# Values estimated by a neural network for materials that may not exist (not first-principles results)

Task: estimate the ML-PBEsol+U result for praseodymium oxyselenide (P-3m1, #164) (remark: without LO-TO splitting).
Answer: ω<sub>max</sub>(Γ) 406 cm-1

Task: estimate the ML-r2SCAN0 result for SrCaAl<sub>4</sub>O<sub>8</sub> (P1, #1) (remark: without LO-TO splitting).
Answer: ω<sub>max</sub>(Γ) 955 cm-1

Task: estimate the ML-r²SCAN result for CdCuS<sub>2</sub> (P-4m2, #115) (remark: without LO-TO splitting).
Answer: ω<sub>max</sub>(Γ) 305 cm-1

Task: estimate the ML-r2SCAN+rVV10 result for ScInTeSeS<sub>2</sub> (Amm2, #38) (remark: without LO-TO splitting).
Answer: ω<sub>max</sub>(Γ) 337 cm-1

Q: What does ML-r2SCAN+rVV10 give for Cs<sub>2</sub>HBrCl<sub>2</sub> (P1, #1) (remark: without LO-TO splitting)?
A: The ω<sub>max</sub>(Γ) is 1385 cm-1.

Task: estimate the ML-r²SCAN result for LiHoO<sub>2</sub> (Im-3, #204) (remark: without LO-TO splitting).
Answer: ω<sub>max</sub>(Γ) 613 cm-1

Q: What does ML-HSE give for BNbO<sub>4</sub> (C2/m, #12) (remark: without LO-TO splitting)?
A: The ω<sub>max</sub>(Γ) is 1163 cm-1.

Task: estimate the ML-r2SCAN+U+rVV10 result for PbCrSn<sub>2</sub>F<sub>8</sub> (P-1, #2) (remark: without LO-TO splitting).
Answer: ω<sub>max</sub>(Γ) 483 cm-1